Machine-learning estimates for possibly hypothetical materials (not first-principles results)

With ML-r²SCAN, we obtain for Nb3TeV2 (P4/mmm) a compression modulus of 135 GPa. Calculations on orthorhombic Cu$_2$NiO$_3$ (Cmc2$_1$, No. 36) with ML-r2SCAN+U yield an E$_{form}$ of -0.83 eV per atom. With ML-r2SCAN+rVV10, we obtain for BaSiGeS5 (P-1) an E$_{form}$ of -1.13 eV per atom. Calculations on rhombohedral Y$_2$Al$_5$In$_3$Ag$_{10}$O$_{20}$ (R$\bar{3}$m, No. 166) with ML-r2SCANh yield an E$_{form}$ of -1.92 eV per atom. With ML-HSE06 with spin–orbit coupling, we obtain for Al0.5Ga0.5As0.125P0.875/GaAs0.75Sb0.25 on GaAs0.8125P0.1875(001) (remark: this method failed a lab check) a CBO (GaAs$_{0.75}$Sb$_{0.25}$ relative to Al$_{0.5}$Ga$_{0.5}$As$_{0.125}$P$_{0.875}$) of 0.13 eV. With ML-r2SCAN+D4, we obtain for the (100) surface of Nb2WO5Cl6 (C2) an ionisation energy of 8.03 eV. Calculations on orthorhombic CaAg$_2$SnS$_4$ (I222, No. 23) with ML-r²SCAN yield a predicted bandgap of 0.59 eV. Calculations on the CoLu$_2$O$_3$Br$_2$ bilayer with ML-r2SCAN+rVV10 (remark: this method failed a lab check) yield an interfacial work of separation of 0.303 J m-2.